Formula	Space group	Case	Method	Result
triclinic Cs4MgGa3Ti3O12(AsO4)	P1, No. 1	neutral O monovacancy	ML-HSE	ΔM_tot per vacancy 0.000 μ_B
monoclinic Sr3B2Se6	C2/c, No. 15	-	ML-r2SCAN+rVV10 shifted to the HSE06 gap	589 nm absorption coefficient due to k-conserving transitions 0.0 per μm
alpha-PbO2-type zinc fluoride	-	-	ML-HSE	refraction index 1.521
monoclinic C14H12N2S4	P21/c, No. 14	-	ML-r2SCAN+rVV10	elastic anisotropy (universal index) 3.0
tetragonal Nb4Ru3	I4/mmm, No. 139	-	ML-r²SCAN	net spin moment 0.004 μ_B/atom
monoclinic CuP3O8	Cm, No. 8	for T = 300 K	ML-r2SCAN+U	50% thermal conductivity accumulation frequency 82.4 cm-1
Sn5(PO4)6	R-3	-	ML-r2SCAN + SOC	spin-splitting strength α in the conduction band 0.0000 eV Å
La3Te6RuRh2	Pma2	-	ML-r²SCAN	Im ε_inter at ħω = 1.5 eV 12.9